Estimates for ideal, clean interfaces

ML-estimated r²SCAN+rVV10 gives MnPt (110) (P4/mmm) deposited on CaAgP (10-10) (P-62m) (remark: this method failed a lab check: work of separation) an ideal work of separation of 2.5 J m⁻².